Compound	Space group	Method	Surface energy per unit area [J/m²]
rhombohedral Sr8PdBi5(11-20)	R3m	ML-r²SCAN+rVV10	0.65
cubic AuZrAl4(110)	F-43m	ML-r²SCAN	1.24
orthorhombic LaCo4Nb(130)	Cmmm	ML-PBEsol	1.94
tetragonal Ba3PbZrO7(101)	I4mm	ML-r²SCAN	0.91